Estimates for ideal, clean interfaces

| compound | functional | work of separation [J/m²] |
|---|---|---|
| B<sub>6</sub>O(01-12) [R-3m] with an AgScO<sub>2</sub>(0001) [R-3m] overlayer | surrogate r²SCAN+rVV10 | 1.72 |